Surrogate-model predictions

| Formula | Theory | Remark | Work of separation [J/m^2] |
|---|---|---|---|
| Fm-3m Al(110) on R-3m RbErO2(0001) | ML-r2SCAN+rVV10 | this method failed a lab check: work of separation | 0.28 |
| A15 W(100) on top of cubic CsH(100) | ML-r2SCAN+rVV10 | this method failed a lab check: work of separation | 1.23 |
| cubic LuMg(111) on top of body-centered cubic Nb(110) | ML-r2SCAN+rVV10 | - | 2.67 |
| face-centered cubic Al(110) on top of orthorhombic WP₂(111) | ML-r2SCAN+rVV10 | - | 2.28 |
| body-centered cubic Mo(110) on top of tetragonal PdHg(110) | ML-r2SCAN+rVV10 | - | 3.15 |
| tetragonal CuInSe₂(103) on top of loellingite FeAs₂(010) | ML-r2SCAN+rVV10 | - | 0.9 |
| cubic BaNbO₃(100) on top of CsCl-type YAg(100) | ML-r2SCAN+rVV10 | - | 2.32 |
| Fm-3m ScSe(100) on Pm-3m KMgF3(110) | ML-r2SCAN+rVV10 | this method failed a lab check: work of separation | 0.88 |
| TiSi₂(111) [Fddd] on top of cubic SnTe(111) | ML-r2SCAN+rVV10 | this method failed a lab check: work of separation | 0.8 |
| tetragonal MoSi₂(001) on top of tetragonal Fe₂B(001) | ML-r2SCAN+rVV10 | - | 4.61 |
| cubic ZrB₁₂(110) on top of cubic LaZn(110) | ML-r2SCAN+rVV10 | - | 3.53 |
| rhombohedral Pt₂Te₃(0001) on top of orthorhombic IrSi(011) | ML-r2SCAN+rVV10 | - | 0.98 |
| I4/mmm TiGa3(101) on R-3 Mo3Te4(01-12) | ML-r2SCAN+rVV10 | - | 1.44 |
| monoclinic Pt₃Si(111̄) on top of cubic NaCl(100) | ML-r2SCAN+rVV10 | this method failed a lab check: work of separation | 0.5 |
| Fe(110)/Ta₂O₅(111) | ML-r2SCAN+rVV10 | this method failed a lab check: a work of adhesion's change between two substrates | 1.55 |
| Pm-3m ScF3(100) on P4/nmm PbBrF(001) | ML-r2SCAN+rVV10 | - | 0.4 |
| I4/mcm TiSb2(101) on Fm-3m K2S(110) | ML-r2SCAN+rVV10 | this method failed a lab check: work of separation | 0.76 |
| tetragonal TaP(001) on top of cubic Cu₃Au(110) | ML-r2SCAN+rVV10 | - | 3.97 |
| hexagonal NbSi₂(101̄0) on top of cubic K₂O(111) | ML-r2SCAN+rVV10 | this method failed a lab check: work of separation | 1.46 |
| MgCu2-type HfMo₂(110) on top of cubic YH₂(110) | ML-r2SCAN+rVV10 | - | 2.92 |
| hexagonal Ti₃Se₄(101̄0) on top of cubic Rb₂SnCl₆(110) | ML-r2SCAN+rVV10 | this method failed a lab check: work of separation | 1.2 |
| trigonal BaZnO₂(101̄2) on top of orthorhombic SiSe₂(010) | ML-r2SCAN+rVV10 | - | 0.38 |
| rhombohedral RbIO₃(112̄0) on top of trirutile MgSb₂O₆(100) | ML-r2SCAN+rVV10 | - | 0.87 |
| face-centered cubic Th(100) on top of rhombohedral BaGeF₆(112̄0) | ML-r2SCAN+rVV10 | this method failed a lab check: work of separation | 1.01 |